Properties predicted by machine learning for real and hypothetical materials

formula & symmetry & method & result \\
\hline
La4PdAg3 & Pm & ML-r²SCAN & interband contribution to ε2 at 2 eV 12 \\
YHg₃ & Pm3̄m & ML-r²SCAN & interband contribution to ε2 at 0.75 eV 48 \\